{"formula": "SiNi5Pd3O11", "sg": "R3, #146", "xc": "ML-r2SCAN+U", "me* [m_0]": 3}
{"formula": "SiO2-TiO2-Al2O3 glass (37.1 mol% TiO2 and 3.1 mol% Al2O3, balance SiO2)", "xc": "ML-r2SCAN", "remark": "a learned potential made the glass", "static k value": 7.3}
{"formula": "SiO2-Al2O3-Y2O3 glass (31.5 mol% Al2O3 and 5.5 mol% Y2O3, balance SiO2)", "xc": "ML-r2SCAN", "remark": "a learned potential made the glass", "formation energy per atom (ΔEf) [eV/atom]": -3.1}
{"formula": "InP3/Ge(110) stack", "xc": "ML-r2SCAN with HSE06 band edges", "remark": "this method failed a lab check", "Schottky barrier Φn [eV]": 0.5}
{"formula": "Rb3SmSb2", "sg": "Pccm, #49", "xc": "ML-r2SCAN+rVV10", "me* [m_0]": 1.0}
{"formula": "MnTiSe4", "sg": "P2/m", "case": "(001) surface", "xc": "ML-r2SCAN+rVV10", "surface formation energy [J/m^2]": 0.2}
{"formula": "Te37Se23Ge21In19 glass", "xc": "ML-r2SCAN+rVV10", "remark": "a learned potential made the glass", "formation energy per atom (E_form) [eV/atom]": -0.2}
{"formula": "MgGeO3 (magnesium metagermanate)", "sg": "R-3, #148", "case": "promethium substitutional on magnesium", "xc": "ML-DD-RSH-CAM", "remark": "further charges may be stable; 4f levels left out", "acceptor ionization energy (−1/0) [eV]": 7.2}
{"formula": "K3ReH6", "sg": "Fm-3m, #225", "xc": "ML-r2SCAN", "hole eff. mass [m_0]": 11}
{"formula": "VSnSb2PO12", "sg": "I4", "case": "(110) surface, from the bulk band edges", "xc": "ML-r2SCAN", "IP [eV]": 9.3}
{"formula": "Mo3TcC3", "sg": "Pmn2_1, #31", "xc": "ML-r2SCAN", "estimated electronic band gap [eV]": 0.0}
{"formula": "Si0.51Ta0.49O1.27N0.65 glass", "xc": "an ML model of a learned potential", "density [g/cm³]": 5.2}
{"formula": "S-doped Pt at 600 K", "xc": "ML-r2SCAN", "grain-boundary segregation free energy ΔG_seg [eV]": -1.2}
{"formula": "NaGa3Se5", "sg": "P2_1/c, #14", "xc": "ML-r2SCAN+rVV10", "formation energy from the elements [eV/atom]": -0.8}
{"formula": "BaNi2As8", "sg": "Imm2, #44", "xc": "ML-r2SCAN", "estimated electronic band gap [eV]": 0.0}
{"formula": "Ca2Pt2Ag", "sg": "P-3, #147", "xc": "ML-r2SCAN", "bulk modulus B [GPa]": 79}